Output of a DFT surrogate for real and hypothetical materials (not simulated directly).

Calculations on Hg7MgTl24Cl40 in I-4m2 with ML-HSEsol yield an estimated band gap of 3.2 eV.
With ML-HSE, we obtain for AlBaAsO in Cmcm an estimated band gap of 1.6 eV.
With ML-HSE, we obtain for PtCuF6 in P-1 an estimated band gap of 3.4 eV.
With ML-HSE, we obtain for Zn2TlCs2F7 in P-1 an estimated band gap of 5.8 eV.